Estimates for ideal, clean interfaces

According to estimated r2SCAN+rVV10, R3m CsGeI3(11-20) on Ia-3d Y3Al5O12(110) has a work of separation of 0.52 J/m².

According to estimated r2SCAN+rVV10, Ag(111) in contact with MgSiN2(100) (β-NaFeO2 type) (remark: this method failed its lab check) has a work of separation of 1.29 J/m².

According to estimated r2SCAN+rVV10, cubic BeS(110) on monoclinic ZnV2O6(001) has a work of separation of 0.73 J/m².

At the estimated r2SCAN+rVV10 level, cubic ScAl3(110) on tetragonal ScVO4(101) (remark: this method failed a lab check: work of separation) shows a work of separation of 1.68 J/m².

According to estimated r2SCAN+rVV10, P6/mmm YSi2(10-10) on Pbca ZnSb(100) (remark: this method failed a lab check: work of separation) has a work of separation of 0.82 J/m².

At the estimated r2SCAN+rVV10 level, R-3m SrCN2(11-20) on Fd-3m Si(100) shows a work of separation of 1.15 J/m².

At the estimated r2SCAN+rVV10 level, Ni(111) in contact with MgSiN2(100) (β-NaFeO2 type) (remark: this method failed its lab check) shows a work of separation of 2.39 J/m².

At the estimated r2SCAN+rVV10 level, tetragonal Y2BiO2(001) on η′-Cu6Sn5(001) shows a work of separation of 2.19 J/m².

At the estimated r2SCAN+rVV10 level, rhombohedral RbLuSe2(10-14) on cubic GeTe(110) shows a work of separation of 0.47 J/m².

At the estimated r2SCAN+rVV10 level, Li(110) in contact with Ti-terminated CaTiO3(010) (orthorhombic perovskite type) (remark: this method failed a lab check: a work of adhesion's change between two substrates) shows a work of separation of 1.91 J/m².

At the estimated r2SCAN+rVV10 level, P-3m1 BaMg2Bi2(0001) on P63mc BeO(11-20) shows a work of separation of 0.47 J/m².

According to estimated r2SCAN+rVV10, bcc W(110) on orthorhombic PtSi(100) has a work of separation of 4.19 J/m².

At the estimated r2SCAN+rVV10 level, orthorhombic SrCaSn(100) on tetragonal ZnP2(001) shows a work of separation of 1.22 J/m².

According to estimated r2SCAN+rVV10, Hf(0001) in contact with GaN(10−10) (wurtzite type) (remark: this method failed its lab check) has a work of separation of 3.12 J/m².

According to estimated r2SCAN+rVV10, rhombohedral LaCuO3(11-20) on α-Ti3AlC2(0001) has a work of separation of 7.44 J/m².

According to estimated r2SCAN+rVV10, hexagonal Zr(10-10) on orthorhombic Ni3B(001) has a work of separation of 5.72 J/m².

At the estimated r2SCAN+rVV10 level, tetragonal BaNb4O6(001) on cubic TiCoSb(100) (remark: this method failed a lab check: work of separation) shows a work of separation of 1.71 J/m².

At the estimated r2SCAN+rVV10 level, Pm-3m ThRh3(111) on R-3c InF3(01-12) (remark: this method failed a lab check: work of separation) shows a work of separation of 1.79 J/m².

According to estimated r2SCAN+rVV10, monoclinic Y2Si2O7(010) on hexagonal CaP(10-10) has a work of separation of 1.24 J/m².

According to estimated r2SCAN+rVV10, hexagonal ZrNi3(0001) on trigonal TiS2(0001) (remark: this method failed a lab check: work of separation) has a work of separation of 2.14 J/m².

According to estimated r2SCAN+rVV10, hexagonal NbN(10-11) on cubic Si(100) (remark: this method failed a lab check: work of separation) has a work of separation of 2.72 J/m².

According to estimated r2SCAN+rVV10, P63/mmc Er(0001) on Cmc21 MoP2(010) has a work of separation of 3.36 J/m².

At the estimated r2SCAN+rVV10 level, tetragonal InBi(102) on tetragonal GeO2(110) (remark: this method failed a lab check: work of separation) shows a work of separation of 0.59 J/m².

According to estimated r2SCAN+rVV10, P6/mmm HfB2(0001) on I-42d CuPN2(110) (remark: this method failed a lab check: work of separation) has a work of separation of 4.46 J/m².